Machine-learning estimates, not calculations

At the estimated r2SCAN+rVV10 level, V (110) deposited on N-terminated tungsten carbide-type TaN (0001) (remark: this method has passed no lab check, and failed one on pairs that react) shows a work of interfacial separation per unit area of 7.01 J/m2.
At the estimated r2SCAN+rVV10 level, a film of Fe$_3$Al$_2$Si$_4$ (001) on Tm (0001) shows an interface separation energy of 3.84 J/m2.
According to estimated r2SCAN+rVV10, a film of Cu (111) on Cu$_2$SiS$_3$ (010) (remark: this method failed a lab check: work of separation) has an interface separation energy of 1.42 J/m2.
At the estimated r2SCAN+rVV10 level, a film of LaPt$_2$ (110) on LaBi (100) shows an interface separation energy of 1.69 J/m2.
At the estimated r2SCAN+rVV10 level, a film of Pt$_2$Si (100) on Sr$_2$Nb$_5$O$_9$ (001) shows an interface separation energy of 1.73 J/m2.
According to estimated r2SCAN+rVV10, a film of Ta$_2$Ni (101) on NbIr (110) has an interface separation energy of 5.29 J/m2.
At the estimated r2SCAN+rVV10 level, I4/mmm Pa(110) on P4/nmm AgLaOS(001) (remark: this method failed a lab check: work of separation) shows an interface separation energy of 2.76 J/m2.
According to estimated r2SCAN+rVV10, a film of Tl (10$\bar{1}$1) on Mg$_3$Sb$_2$ (10$\bar{1}$1) (remark: this method failed a lab check: work of separation) has an interface separation energy of 0.63 J/m2.
At the estimated r2SCAN+rVV10 level, Fm-3m NbC(100) on P-421m BaSe3(001) (remark: this method failed a lab check: work of separation) shows an interface separation energy of 1.02 J/m2.
At the estimated r2SCAN+rVV10 level, a film of tetragonal YSi$_2$ (001) on Hf$_2$Si (211) shows an interface separation energy of 3.09 J/m2.
According to estimated r2SCAN+rVV10, a film of HfSi (210) on Y$_2$Ti$_2$O$_7$ (100) (remark: this method failed a lab check: work of separation) has an interface separation energy of 1.18 J/m2.
According to estimated r2SCAN+rVV10, a film of Sr$_2$SnS$_4$ (010) on BeSe (110) has an interface separation energy of 0.52 J/m2.
According to estimated r2SCAN+rVV10, a film of Ti (0001) on Ba$_2$ZnO$_3$ (010) (remark: this method failed a lab check: work of separation) has an interface separation energy of 1.33 J/m2.
At the estimated r2SCAN+rVV10 level, P-62m Pd2Si(10-10) on Cmc21 MoP2(010) shows an interface separation energy of 2.14 J/m2.
According to estimated r2SCAN+rVV10, a film of HfW$_2$ (110) on HfB$_{12}$ (100) has an interface separation energy of 5.82 J/m2.
At the estimated r2SCAN+rVV10 level, a film of Rb$_3$AuO (110) on NaO (10$\bar{1}$0) shows an interface separation energy of 0.75 J/m2.